Estimates, from a fitted model

# ML-estimated Debye temperature [K]; ML-estimated melting point [K]
Sr2P3H2I11 | 120 574
MgBi2 | 140 606
DyZrTaTiNb | 200 1654
GdAl2.94Ge0.06 | 370 1646
LiHoTe2 | 200 1604
Tl0.3SbPd0.7Rh2 | 260 1444
Ag2TmRhS4 | 210 1372
Y0.01Mg2.99Bi0.55Sb1.45 | 200 1217
EuOs4As12 | 330 1614
SnDyRu2 | 330 1984
V0.91Ta0.09 | 340 2061
TaReSb | 240 2084
Mg3Ga2Si3O12 | 700 1888
Ti2CuC | 470 1798
La4Ge5As24Ru11 | 340 1581
Na2S0.7Se0.3O4 | 400 1004